Estimates for ideal, clean interfaces

surrogate r2SCAN+rVV10 run on HfO₂ (010) [Pbca] on a C54 RuAl₂ (101) substrate finished: interfacial work of separation = 2.07 J m-2
surrogate r2SCAN+rVV10 run on C11b TaNi₂ (112) on an orthorhombic GeS (100) substrate (remark: this method failed a lab check: work of separation) finished: interfacial work of separation = 2.16 J m-2
surrogate r2SCAN+rVV10 run on hexagonal Hf (10-10) on a CsCl-type YbPd (111) substrate finished: interfacial work of separation = 3.29 J m-2
surrogate r2SCAN+rVV10 run on hexagonal Dy (10-10) on an orthorhombic HfSi₂ (021) substrate finished: interfacial work of separation = 2.99 J m-2